# Output of a DFT surrogate for known or invented materials (not first-principles results)

monoclinic Ti8Rb3O8N4 (P2_1/m, #11) by ML-r²SCAN -> plasma frequency ω_p 1.98 eV
amorphous tin silicon oxide (Sn0.85Si0.15O2) by ML-r²SCAN (remark: a learned potential made the glass) -> DC dielectric constant 13.1
BiBe on amorphous Al2O3 by ML-r²SCAN (remark: a learned potential made the glass) -> work per unit area to separate the interface without relaxation 1.08 J/m2
cubic TaLa3N4 (Pm-3m, #221), pair of Ta_La and La_Ta antisite defects, charge: 0 by ML-r²SCAN -> formation energy of a close antisite pair 2.34 eV